a BaTi3Ga5(001) slab [Pmm2] was studied in ML-DFT-r2SCAN, where its work function equals 2.1 eV.
Hf3V4ZnC6 [C2] was studied in ML-DFT-r2SCAN, where its plasma frequency equals 2.1 eV.
Within ML-r2SCAN with HSE06 band edges, Sb at the Sn position (Sb_Sn) in Zn2SnSiP4 [I-4] (remark: further charges may be stable) is found to have a transition level above valence band (0/-1) of 1.8 eV.
Within ML-HSE06 with spin–orbit coupling, In0.25Ga0.75N/In0.25Al0.75N on Al0.25Ga0.75N(0001) (remark: this method failed a lab check) is found to have a hole barrier from the first layer into the second of 0.5 eV.
Within ML-DFT-r2SCAN, SrZn3(BO3)2Cl2 [P-3] is found to have a hole mass of 4 m_e.
Within ML-DFT-r2SCAN, Nd3Np21Co3Ni21P32 [Immm] is found to have a shear modulus of 72 GPa.
Within ML-HSEsol, SrBaYInO4 [P2/m] is found to have a predicted band gap of 1.9 eV.
DyBiCuSi2 [P4/nmm] was studied in ML-DFT-r2SCAN, where its phonon-limited resistivity at 300 K equals 23 μΩ cm.
RbNb6S8 [P-3] was studied in ML-optB86b-vdW, where its energy of formation equals -1.3 eV/atom.
the Al host with P solute at T = 600 K was studied in ML-DFT-r2SCAN, where its free energy of segregation to grain boundaries equals -0.6 eV.
MgNi2Si2 [I4/mmm] was studied in ML-DFT-r2SCAN, where its mean linear thermal expansion at 300 K equals 12 ppm/K.
Within ML-DFT-r2SCAN, a Sn2P3O10(001) slab [C222] is found to have a work function of 5.7 eV.
RaSrGe8O18 [P63mc] (at 300 K) was studied in ML-DFT-r2SCAN, where its isotopically pure lattice thermal conductivity equals 3.2 W/(m K).
YIn5Ga2 [Immm] was studied in ML-DFT-r2SCAN, where its energy of formation equals -0.2 eV/atom.
Within an ML model of a dielectric-dependent hybrid with spin–orbit coupling, the YScO3/YGaO3 heterojunction, pseudomorphic on SrTiO3(001) (remark: this method failed a lab check) is found to have an electron barrier from the first layer into the second of -1.0 eV.
Within ML-r2SCAN+U+rVV10, K4W2I3BrCl8 [Cc] is found to have an energy of formation of -1.4 eV/atom.